Rough figures, taken from calculations and perturbed at random

approximate hybrid DFT (HSE06) gives a Zr-for-Hf substitution paired with a F-for-O substitution in ferroelectric orthorhombic HfO2 a donor ionization energy (+/0) of 1.26 eV.
approximate DFT (r2SCAN) gives Zn hopping between interstitial positions in CSi (P63mc) (4H, 2+ charge state) a migration barrier within the (0 0 1) plane of 1.8 eV.
approximate hybrid DFT (HSE06) gives interstitial Si paired with substitutional Al in Si (remark: Al_Si–Si_i(+1) has rearranged away from the named sites) a pairing energy for Al(Si)′ + Si(i)^•• ⇌ (Al(Si)-Si(i))^• (positive if bound) of 1.5 eV.
approximate hybrid DFT (HSE06) predicts that a N-for-O substitution paired with a F-for-O substitution in cubic O3Y2 (Ia-3) (remark: F_O–N_O(+5) may not be converged) has a charge-state transition level (5+/3+) referenced to the VBM of 0.82 eV.
approximate hybrid DFT (HSE06) predicts that a Cl-for-O substitution paired with a Ca-for-Zr substitution in monoclinic O2Zr (remark: the host may rearrange around Ca_Zr–Cl_O(+2); a lower state of Ca_Zr–Cl_O(+2) may be missing; the host may rearrange around Ca_Zr–Cl_O(+1)) has a charge-state transition level (2+/+) referenced to the VBM of 0.82 eV.
approximate hybrid DFT (HSE06) predicts that Fe on Ga's site next to Sn on Ga's site in wurtzite GaN (P63mc) has a pairing energy for neutral defects (positive if bound) of 0.7 eV.
approximate hybrid DFT (HSE06) gives a Sn-for-Zn substitution paired with a F-for-O substitution in OZn a pairing energy for F(O)^• + Sn(Zn)^•• ⇌ (F(O)-Sn(Zn))^••• (positive if bound) of -1.23 eV.
approximate hybrid DFT (HSE06) gives a Te-for-P substitution paired with a Cd-for-Ga substitution in GaP a pairing energy for p-type limit, E_F = E_v (positive if bound) of 0.49 eV.
approximate hybrid DFT (HSE06) gives Si on As's site next to Si on As's site in zinc-blende GaAs (F-43m) a pairing energy for neutral defects (positive if bound) of 0 eV.
approximate hybrid DFT (HSE06) gives a C-for-S substitution paired with a C-for-S substitution in 2H-MoS2 (P63/mmc) a pairing energy for neutral defects (positive if bound) of 0.21 eV.
approximate hybrid DFT (HSE06) predicts that Zr on Si's site next to a vacancy of Si in α-quartz SiO2 (P3221) (remark: Zr_Si–v_Si(-2) can rearrange into a lower defect; Zr_Si–v_Si(-2) may not be converged; Zr_Si–v_Si(-4) can rearrange into a lower defect; Zr_Si–v_Si(-4) has rearranged away from the named sites; Zr_Si–v_Si(-4) may not be converged; Zr_Si–v_Si can rearrange into a lower defect) has a charge-state transition level (2−/4−) referenced to the VBM of 5.83 eV.
approximate hybrid DFT (HSE06) predicts that a N-for-O substitution paired with an Al-for-Ge substitution in rutile GeO2 has a charge-state transition level (−/2−) under the CBM of 0.71 eV.
approximate hybrid DFT (HSE06) gives C on B's site next to Mg on B's site in h-BN (P63/mmc) a charge-state transition level (+/0) referenced to the VBM of 1.43 eV.
approximate hybrid DFT (HSE06) gives N hopping between interstitial positions in FOY (R-3m) (rhombohedral, 3- charge state) (remark: In r2SCAN a form with the displaced host atom further from the guest, or the host further rearranged, lies up to 0.5 eV below the lowest compact form; In r2SCAN the search met a form with two or more host atoms on other elements' sites, 1.3 eV under the path's top) a migration barrier within the (0 0 1) plane of 2.1 eV.
approximate hybrid DFT (HSE06) gives H at an interstitial site paired with a Zr-for-Al substitution in AlN (remark: at or just beyond a band edge in HSE06) a charge-state transition level (−/2−) referenced to the VBM of 5.15 eV.
approximate hybrid DFT (HSE06) gives Al on Sn's site next to Ta on Sn's site in rutile SnO2 (P42/mnm) a pairing energy for Al(Sn)^× + Ta(Sn)^• ⇌ (Al(Sn)-Ta(Sn))^• (positive if bound) of -0.22 eV.
approximate hybrid DFT (HSE06) predicts that an Y-for-Ca substitution paired with an Y-for-Ca substitution in CaF2 (Fm-3m) has a pairing energy for E_F = E_v + E_g/2 (positive if bound) of -0.4 eV.
approximate hybrid DFT (HSE06) gives the Zn vacancy paired with a W-for-In substitution in GaInO4Zn (P2/m) (ordered alloy) a charge-state transition level (+/0) referenced to the VBM of 3 eV.
approximate hybrid DFT (HSE06) predicts that an Y-for-Zr substitution paired with a Ta-for-Hf substitution in ordered Hf0.5Zr0.5O2 (Pc) (ordered alloy) has a charge-state transition level (+/0) referenced to the VBM of 0.77 eV.
approximate hybrid DFT (HSE06) gives the O vacancy paired with an Al-for-Si substitution in O4SiZr (I41/amd) a charge-state transition level (+/0) referenced to the VBM of 4.39 eV.
approximate hybrid DFT (HSE06) predicts that a Si-for-Sc substitution paired with a Si-for-Sc substitution in cubic O3Sc2 (Ia-3) has a charge-state transition level (0/2−) referenced to the VBM of 4.2 eV.
approximate hybrid DFT (HSE06) predicts that a Zr-for-In substitution paired with a Zr-for-In substitution in bixbyite In2O3 (Ia-3) has a pairing energy for Zr(In)^• + Zr(In)^• ⇌ (Zr(In)-Zr(In))^•• (positive if bound) of -0.84 eV.
approximate DFT (r2SCAN) predicts that Hf hopping between interstitial positions in Al5O12Y3 (Ia-3d) (garnet, 2+ charge state) has a ΔE_m for 3D migration of 2.38 eV.
approximate hybrid DFT (HSE06) gives a Si-for-Al substitution paired with a N-for-O substitution in sapphire (Al2O3) a pairing energy for N(O)′ + Si(Al)^• ⇌ (N(O)-Si(Al))^× (positive if bound) of 1.25 eV.
approximate hybrid DFT (HSE06) gives H at an interstitial site paired with substitutional Mg in C (Fd-3m) a pairing energy for neutral defects (positive if bound) of 3.3 eV.
approximate hybrid DFT (HSE06) gives a vacancy of Ga next to interstitial H in zinc-blende GaSb (F-43m) a charge-state transition level (−/2−) under the CBM of 0.42 eV.
approximate hybrid DFT (HSE06) predicts that N migration by the interstitial mechanism in Cu2O (Pn-3m) (cuprite, charge +1, unpaired electrons: 2) has a ΔE_m for 3D migration of 0.67 eV.
approximate DFT (r2SCAN) gives the Sc–vacancy pair moving on the Al sublattice in AlAs (3- charge state) a ΔE_m for 3D migration of 2.08 eV.
approximate DFT (r2SCAN) predicts that H hopping between interstitial positions in Mo has a ΔE_m for 3D migration of 0.34 eV.
approximate hybrid DFT (HSE06) gives a vacancy of Se next to a vacancy of W in 2H-WSe2 (P63/mmc) (remark: a lower state of v_Se–v_W(-1) may be missing) a pairing energy for V(Se)^× + V(W)′ ⇌ (V(Se)-V(W))′ (positive if bound) of 2.59 eV.
approximate hybrid DFT (HSE06) predicts that Al on La's site next to F on O's site in hexagonal La2O3 (P-3m1) has a pairing energy for Al(La)^× + F(O)^• ⇌ (Al(La)-F(O))^• (positive if bound) of -0.05 eV.